# A fitted model's guesses for materials that may not exist (not first-principles results)

Compound & Space group & Case & Theory & Result \\
\hline
tetragonal InCo5Ni3O14 & I4mm & (0 0 1) surface plane & an ML model of the study of adsorption in HSE06+D4 (starting from r2SCAN's structures) & ΔE_ads of H (HSE06-D4) -2.18 eV \\
tetragonal FeCoIr2 & P4/mmm & (1 0 3) surface plane & ML-RPBE & *CO adsorption energy ΔE from RPBE -1.80 eV \\